Machine-learning estimates, not calculations

Q: What does ML-r2SCAN give for Lu migration by the vacancy mechanism in Al2O3 (space group C2/m) (θ-phase, on Al's site, paired with a vacancy of Al, charge -3)?
A: The migration barrier is 2.78 eV.

Task: estimate the ML-predicted HSE06 result for an iodine–fluorine defect pair (I_O–F_O) in m-hafnium oxide (remark: shallow levels aren't counted).
Answer: (+8/+6) CTL above the VBM 0.13 eV